Estimates, from a fitted model

Columns: ML-estimated energy gap [electron volts]; ML-estimated Young's modulus [gigapascals]
WZnS$_{4}$ 2.1 37
Cu$_{2}$GeTe$_{1.09}$S$_{1.91}$ 1.1 71
Ba$_{3}$Sm$_{0.5}$In$_{1.5}$P$_{4}$O$_{16}$ 4.4 90
CrMgO$_{2}$ 2.8 210
Fm$\bar{3}$m Ce$_{0.5}$La$_{0.5}$H$_{2.9}$ 1.6 100
AgZrRbTe$_{3}$ 0.54 35
IrFeLa$_{2}$O$_{6}$ 1.0 140
CrCa$_{2}$PO$_{6}$ 3.0 200